Estimates, from a fitted model

Columns: ML-estimated band gap E_g [electron volts]; ML-estimated fusion temperature [K]
Hg0.49Cd0.51Te = 0.39 1060
CrGaTe3 = 0.39 1104
NaNd3S7Sn = 2.4 1495
Ag2ZnGeTe4 [I-4] = 0.8 949
Ba6FeN6Pb2 = 0.49 1205
As2Ba6O12S = 3.9 1563
Bi2Te2.71Se0.29 = 0.21 857
zinc metagermanate (ZnGeO3) = 4.7 1595
La3MnSCl3O7 = 4.2 1402
Sr2Sb1.9P0.1S3O2 = 2.3 1145
Dy5.4Sc0.6MgSi2Se14 = 1.9 1465
Ge3Ir2Se3 = 0.74 1517
Ge0.93Sn0.07Sb6Te10 = 0.35 798
KMg4P3 = 1.9 1534
Si0.34Sn0.66Se2 = 1.7 884
Zn0.72Cd0.28Se = 2.3 1521
NbO6SmZn2 = 3.6 1747
Bi2Te0.82Se2.18 = 0.24 946
KO12Ta3Y4 = 2.2 2181
Ba2MnSe4 = 1.0 1327
Ba2Ce2Cu3PrSe8 = 1.5 1446
C2Cl2O2Se = 3.6 319
As1.6Se0.4CrO6 = 3.0 1308
HfFe2O5 = 2.0 1911